Machine-learning estimates, not calculations

compound	space group	system	functional	remark	result
zinc-blende InP	-	interstitial W atom in the +6 charge state	ML-r2SCAN	-	long-range migration barrier 2.72 eV
zinc-blende ZnSe	F-43m	W on the Zn sublattice with P on the Zn sublattice as its nearest neighbour	ML-predicted HSE06	shallow levels aren't counted	thermodynamic +1/0 level above the valence band 1.64 eV
α-SnO	-	complex of N at an O site and a H_i interstitial	ML-HSE06	-	binding energy (positive if they attract) (N_O(-1) + H_i(+1) → N_O–H_i(0)) 1 eV
MgO	Fm-3m	Lu on the Mg site next to a H interstitial	ML-HSE06	-	binding energy (Fermi level at the conduction band's bottom) 1.01 eV
Hf0.5Zr0.5O2 in hafnia's polar orthorhombic form, with Hf and Zr in alternate (001) planes	-	Al on Zr's site next to Na on Zr's site	ML-estimated HSE06	-	binding energy (positive if they attract) (Fermi level at the host's own trapped hole's level) 0.88 eV
zinc-blende AlAs	-	Ca on the Al site next to a Cu atom occupying an Al site	estimated HSE06	-	binding energy for all-neutral constituents 0.39 eV
hexagonal La2O3	-	complex of Ni substituting for La and an interstitial Ni atom at nearest-neighbour separation	ML-HSE06	-	neutral-state association energy 2.73 eV
rhombohedral LaAlO3	-	substitutional Si on the Al site immediately neighbouring Re at a site normally held by La	estimated HSE06	shallow levels aren't counted	ε(+5/+4) referenced to the valence band edge 1.17 eV
monoclinic HfO2	P21/c	substitutional W on the Hf site with Na at an interstitial site as its nearest neighbour	surrogate HSE06	-	E_B (neutral) 1.14 eV
4H-SiC	-	Mn_C-V_C complex	ML-predicted HSE06	shallow levels aren't counted	location of ε(+3/+2) above the valence band edge 0.44 eV
zinc-blende GaAs	F-43m	single Ba atom replacing Ga and In occupying one Ga site side by side	estimated HSE06	-	complex binding energy, Ba_Ga(0) + In_Ga(0) → Ba_Ga–In_Ga(0) 0.04 eV
anatase (TiO2)	-	interstitial Mn and Ba on the Ti sublattice on neighbouring sites	ML-HSE06	-	binding energy associated with Ba_Ti(-2) + Mn_i(0) → Ba_Ti–Mn_i(-2) 0.14 eV
germanium	-	complex of the Pt_Ge substitutional defect and one Li atom in an interstitial position at nearest-neighbour separation	estimated HSE06	shallow levels aren't counted	0/-1 charge-state transition energy above the VBM 0.43 eV
In2O3	Ia-3	vacancy-assisted Sb on In sites (with V_In), q = -1, bixbyite	ML-predicted HSE06	-	migration barrier 2.83 eV
monoclinic ZrO2	P21/c	Ba on Zr's site next to Hf on Zr's site	ML-estimated HSE06	-	binding energy of the complex formed via Ba_Zr(0) + Hf_Zr(0) → Ba_Zr–Hf_Zr(0) 0.04 eV
alpha-quartz SiO2	-	1NN complex of the Mg_Si substitutional defect with Be at a site normally held by Si	surrogate HSE06	-	Fermi-level-dependent binding energy at the valence band's top 2.29 eV
bulk 2H-WSe2	-	Sn on W's site next to Ta on W's site	estimated HSE06	shallow levels aren't counted	distance of the -1/-2 level below the conduction band 0.71 eV
tetragonal SrTiO3	I4/mcm	substitutional S on the O site next to the La-on-Sr substitution	estimated HSE06	shallow levels aren't counted	energy of the +7/+5 transition above the valence band top 1.04 eV
rutile SnO2	-	nearest-neighbor pair of zinc in place of one tin atom and an Ag_Sn substitution	estimated HSE06	-	binding energy (positive if they attract) (Fermi level at the conduction band's bottom) -1.92 eV
CoSi2	Fm-3m	Mn_Si-V_Si pair, fluorite-type	surrogate r2SCAN	-	rate-limiting migration barrier 1.87 eV
bulk 2H-MoS2	-	As on the S sublattice immediately neighbouring Ag at a site normally held by Mo	ML-estimated HSE06	-	pair binding energy (Ag_Mo(0) + As_S(-1) → Ag_Mo–As_S(-1)) 0.63 eV
α-Al2O3	-	Fe on Al's site next to Ti on Al's site	ML-estimated HSE06	-	binding energy at E_F = mid-gap 0.61 eV
BN	P63/mmc	Co on interstitial sites [+1], hexagonal	estimated HSE06	-	energy barrier for diffusion (excluding formation) 0.3 eV
beta-Ga2O3	C2/m	P on O's site next to interstitial O	estimated HSE06	shallow levels aren't counted	E(+3/+1) − E_VBM 2.22 eV